Estimates, from a fitted model

Columns: ML-estimated bandgap [eV]; ML-estimated thermal conductivity κ [W/(m K)]; ML-estimated T_m [kelvins]
V0.2Ta0.8SbO5: 3.5 4.47 1564
Eu2Pt2O7: 1.6 6.7 1852
Cl4 Sn1 (C2/c): 4.6 1.18 294
ordered AgIn<sub>0.5</sub>Al<sub>0.5</sub>Te<sub>2</sub>: 1.5 0.97 1060
Mg1 O9 Sr3 Ta2: 4.5 2.98 2337
Bi1 Ca1 Cl1 Se2 (Cmcm): 1.0 0.90 1108
SrAg2SnS4: 1.6 0.63 1168
Ca3SiBr10: 5.3 0.56 700